Estimates, from a fitted model

# ML-estimated E_g [eV]
RbGaSi3Se8: 2.74
Sn0.96Pt0.04O2: 3.62
Rb13Mg2SiAs7: 0.91
CaNbGaS5: 1.82
Al2Cd3Ge3O12: 4.27
Li2InScS4: 2.73
AsZrInO6: 4.43
Ga4P10CaO22: 5.02
NaGaSnTe4: 1.10
Re3C6O6Cl11: 2.73
Si0.1Sn0.9H6C2S (P41212, no. 92): 3.93
Si0.96Ge0.04: 1.07
Zr0.03Ti0.97S3: 1.05
Cs3Bi1.73Y0.27Br9: 2.70
NaIn2Se3I (Fd-3m, no. 227): 2.08
K3In3Ge7Se20: 2.20